Al3Sc(111)/thortveitite-type Sc2Si2O7(111) / ML-r2SCAN+rVV10 (remark: this method failed a lab check) / work of separation 0.96 J/m^2
AgMg(110) on Ta2O5(100) (B-type pentoxide structure) / ML-r2SCAN+rVV10 (remark: this method failed a lab check) / work of separation 1.03 J/m^2
CuAu(101)/HfO2(210) (polar orthorhombic hafnia type) / ML-r2SCAN+rVV10 (remark: this method failed a lab check) / work of separation 1.07 J/m^2
Os(0001) on BaO-ended BaSnO3(001) (cubic perovskite structure) / ML-r2SCAN+rVV10 (remark: this method failed a lab check) / work of separation 0.75 J/m^2
Pd(001)/C-terminated ζ-Fe2N-type W2C(110) / ML-r2SCAN+rVV10 (remark: this method failed a lab check) / work of separation 3.61 J/m^2
Au(001)/CrB-type NbB(111) / ML-r2SCAN+rVV10 (remark: this method failed a lab check) / work of separation 3.09 J/m^2
NiAl(110)/fluorite-type BaF2(110) / ML-r2SCAN+rVV10 (remark: this method failed a lab check) / work of separation 0.55 J/m^2
Al(001)/V-terminated A15-type V3Si(001) / ML-r2SCAN+rVV10 (remark: this method failed a lab check) / work of separation 3.42 J/m^2